Surrogate-model predictions

Within ML-r²SCAN+rVV10, cubic ZrMo2(110) on a cubic CaF2(110) substrate (remark: this method failed a lab check: work of separation) is found to have an interfacial work of separation of 1.16 J m⁻².